Values estimated by a neural network for materials that may not exist:

Task: estimate the ML-HSEsol result for tetragonal Sr₂AsCl in #141.
Answer: total (electronic + ionic) dielectric constant 12.7